Surrogate-model predictions

Within estimated r2SCAN+rVV10, hexagonal NbN(10-11) deposited on LiBr(100) (remark: this method failed a lab check: work of separation) is found to have an interfacial work of separation of 1.15 J m⁻².
TbNiSb(110) deposited on hexagonal BN(0001) was studied in estimated r2SCAN+rVV10, where its interfacial work of separation equals 0.41 J m⁻².
Within estimated r2SCAN+rVV10, P4/mmm TaRu(111) on I4/m Ba2CaWO6(110) (remark: this method failed a lab check: work of separation) is found to have an interfacial work of separation of 2.59 J m⁻².
Within estimated r2SCAN+rVV10, Ni2Si(101) deposited on YB2(11-20) is found to have an interfacial work of separation of 3.43 J m⁻².
Within estimated r2SCAN+rVV10, BaBr2(100) deposited on rhombohedral InSe(0001) is found to have an interfacial work of separation of 0.19 J m⁻².
TaSb2(20-1) deposited on AgScO2(01-12) was studied in estimated r2SCAN+rVV10 (remark: this method failed a lab check: work of separation), where its interfacial work of separation equals 0.72 J m⁻².
Pm-3m Sc3InN(110) on Cmcm ZrGe2(021) was studied in estimated r2SCAN+rVV10, where its interfacial work of separation equals 2.26 J m⁻².
Within estimated r2SCAN+rVV10, MoGe2(001) deposited on WP2(010) is found to have an interfacial work of separation of 2.25 J m⁻².
Within estimated r2SCAN+rVV10, the Al3Sc(111)/HfSiO4(100) interface (remark: this method failed a lab check: a work of adhesion's change between two substrates) is found to have an interfacial work of separation of 0.98 J m⁻².
Ni3S2(10-11) deposited on tetragonal BaTiO3(100) was studied in estimated r2SCAN+rVV10 (remark: this method failed a lab check: work of separation), where its interfacial work of separation equals 1.25 J m⁻².
ZnTe(110) deposited on CuRhO2(10-14) was studied in estimated r2SCAN+rVV10, where its interfacial work of separation equals 1.05 J m⁻².
Within estimated r2SCAN+rVV10, Fm-3m Pd(111) on Pm-3n Mo3Si(110) is found to have an interfacial work of separation of 4.6 J m⁻².
the Sr(001)/Ni2B(112) interface was studied in estimated r2SCAN+rVV10 (remark: this method has passed no lab check, and failed one on pairs that react), where its interfacial work of separation equals 2.36 J m⁻².
YPO4(100) deposited on AgScSe2(0001) was studied in estimated r2SCAN+rVV10, where its interfacial work of separation equals 0.48 J m⁻².
Within estimated r2SCAN+rVV10, Ni3C(11-23) deposited on WC(10-10) is found to have an interfacial work of separation of 4.43 J m⁻².
InTe(100) deposited on K2PtCl6(100) was studied in estimated r2SCAN+rVV10 (remark: this method failed a lab check: work of separation), where its interfacial work of separation equals 0.18 J m⁻².
Within estimated r2SCAN+rVV10, Fm-3m CaF2(111) on R-3m Sr2NI(0001) is found to have an interfacial work of separation of 0.19 J m⁻².
Fddd Sc2S3(001) on R-3m RbNdO2(0001) was studied in estimated r2SCAN+rVV10, where its interfacial work of separation equals 0.39 J m⁻².
Within estimated r2SCAN+rVV10, Fe(100) deposited on BaSnF6(11-20) (remark: this method failed a lab check: work of separation) is found to have an interfacial work of separation of 0.61 J m⁻².
TaN(10-11) (P-62m) deposited on Bi2Ru2O7(100) was studied in estimated r2SCAN+rVV10, where its interfacial work of separation equals 2.35 J m⁻².
Within estimated r2SCAN+rVV10, Zr(0001) deposited on Sr2Sn(100) (remark: this method failed a lab check: work of separation) is found to have an interfacial work of separation of 1.43 J m⁻².
MgIn2S4(100) deposited on K3AuO(100) was studied in estimated r2SCAN+rVV10, where its interfacial work of separation equals 0.77 J m⁻².
Within estimated r2SCAN+rVV10, Hf3Te2(001) deposited on NdSb(100) is found to have an interfacial work of separation of 0.41 J m⁻².
Within estimated r2SCAN+rVV10, CrB4(001) deposited on SrPd2(111) is found to have an interfacial work of separation of 2.48 J m⁻².